Machine-learning estimates, not calculations

| formula | space group | system | functional | remark | transition level above valence band (+1/0) [eV] |
|---|---|---|---|---|---|
| tungstenite (WS2) | P63/mmc | defect pair of an interstitial vanadium atom and Mo replacing W | ML-HSE | shallow levels aren't counted | 1.18 |